Surrogate-model predictions

quartz (SiO₂) in No. 154, Na interstitial defect next to a F interstitial defect (Naᵢ–Fᵢ)
functional: surrogate HSE06 hybrid DFT
remark: shallow levels aren't counted
(+1/0) charge transition level above the VBM: 0.89 eV

monoclinic HfO2 in P21/c, K on Hf's site next to a vacancy of O
functional: ML-predicted HSE06 hybrid DFT
remark: shallow levels aren't counted
(-1/-2) charge transition level below the CBM: 0.96 eV

4H-SiC, migration of the W_C–V_C pair, charge state -2
functional: ML-HSE06 hybrid DFT
migration barrier: 3.98 eV

monoclinic ZrO₂ in No. 14, Se on the O site next to F on the O site (SeO–FO)
functional: surrogate HSE06 hybrid DFT
binding energy of the complex (positive if bound) for F_O• + Se_O× → (F_O-Se_O)•: 0.24 eV

ZnO, Cu hopping between interstitial positions, charge state +2
functional: ML-r2SCAN meta-GGA
migration barrier: 0.53 eV

cubic BN, Si on the B site next to Mn on the B site (SiB–MnB)
functional: estimated HSE06 hybrid DFT
binding energy of the complex (positive if bound) for Mn_B′ + Si_B× → (Mn_B-Si_B)′: 1.2 eV

beta-Ga₂O₃, native O interstitial next to Sc on the Ga site (Oᵢ–Sc_Ga)
functional: surrogate HSE06 hybrid DFT
remark: shallow levels aren't counted
(+2/+1) charge transition level above the VBM: 0.55 eV

AlN, Mn on the Al site next to Fe on the Al site (MnAl–FeAl)
functional: ML-HSE06 hybrid DFT
remark: shallow levels aren't counted
(+1/0) charge transition level above the VBM: 1.31 eV

α-Al2O3 in R-3c, Cl on O's site next to Mo on Al's site
functional: ML-estimated HSE06 hybrid DFT
remark: shallow levels aren't counted
(+1/0) charge transition level above the VBM: 5.53 eV

InP, Te on the P site next to Ge on the In site (TeP–GeIn)
functional: ML-predicted HSE06 hybrid DFT
binding energy of the complex (positive if bound) for Ge_In• + Te_P• → (Ge_In-Te_P)••: -0.4 eV

Si, Ni interstitial defect next to a Cr interstitial defect (Niᵢ–Crᵢ)
functional: ML-predicted HSE06 hybrid DFT
binding energy of the complex (positive if bound) for neutral defects: 0.3 eV

c-In₂O₃, Re on the In site next to Ga on the In site (ReIn–GaIn)
functional: estimated HSE06 hybrid DFT
remark: shallow levels aren't counted
(+3/+2) charge transition level below the CBM: 0.61 eV